Surrogate-model predictions

formula; functional; remark; result
Lu(0001) (P6₃/mmc) deposited on IrGe(001) (Pnma); ML-predicted r²SCAN+rVV10; -; work of interfacial separation 4.51 J m⁻²
NiSi₂(111) (Fm3̄m) deposited on GaN(0001)A (P6₃mc); ML-predicted r²SCAN+rVV10; this method failed a lab check: work of separation; work of interfacial separation 3.57 J m⁻²
Na(110)/IrO₂(110); ML-predicted r²SCAN+rVV10; this method has passed no lab check, and failed one on pairs that react; work of separation (WoS) 2.2 J m⁻²
NaF(100) (Fm3̄m) deposited on Te(101̄0) (P3₁21); ML-predicted r²SCAN+rVV10; -; work of interfacial separation 0.22 J m⁻²